Surrogate-model predictions

At the ML-HSE06 level, one Pt atom in place of a host Si atom and Cl at an interstitial site on neighbouring sites in silicon shows an energy gain upon Pt_Si(0) + Cl_i(+1) → Pt_Si–Cl_i(+1) of 0.96 eV.

According to estimated HSE06, the K interstitial next to one C atom in place of a host Ga atom in zinc-blende GaAs has a reaction energy gain for C_Ga(+1) + K_i(+1) → C_Ga–K_i(+2) of -0.14 eV.

At the ML-HSE06 level, the Ba_Zr-Ga_Zr pair in monoclinic ZrO2 shows a charge-neutral pair binding energy of 1.72 eV.

According to ML-estimated HSE06, the B_In-Li_In complex in InGaZnO4 (P2/m) (an ordered alloy) has an energy lowering upon pairing, B_In(0) + Li_In(0) → B_In–Li_In(0) of 0.78 eV.

According to surrogate HSE06, the Al_Si-Fe_i pair in orthorhombic Si2N2O (remark: shallow levels aren't counted) has a +1/0 level, VBM-referenced of 1.43 eV.

At the ML-estimated HSE06 level, one Cu atom in an interstitial position with the Cl_i defect as its nearest neighbour in tetragonal SrTiO3 shows a complex binding energy with E_F at mid-gap of 0.19 eV.

At the estimated r2SCAN level, As(i) in charge state +1 in ZnSe (F-43m) (zinc-blende) shows a migration enthalpy of 0.59 eV.

According to ML-estimated HSE06, Bi replacing a C atom paired with an extra, interstitial Li atom in diamond (remark: shallow levels aren't counted) has a ε(+2/+1) above the valence band maximum of 1.94 eV.

According to surrogate HSE06, a vacancy left by a missing O atom next to Sr occupying one Al site in θ-Al2O3 has a binding energy with the Fermi level at the conduction band's bottom of 0.92 eV.

At the estimated HSE06 level, the Fe_i defect and substitutional Sn on the Si site side by side in zinc-blende SiGe (F-43m) (an ordered alloy) shows a binding energy evaluated at the conduction band's bottom of 0.04 eV.

At the surrogate HSE06 level, the nearest-neighbour pair of an extra N atom between lattice sites and the Nb_Mo substitutional defect in bulk 2H-MoS2 shows a Fermi-level-dependent binding energy at the conduction band's bottom of -0.33 eV.

According to ML-estimated HSE06, Si substituting for Ga paired with Be on the In sublattice at nearest-neighbour distance in CuAu-I ordered InGaAs2 (P-4m2) (an ordered alloy) has a E_B (neutral) of 0.87 eV.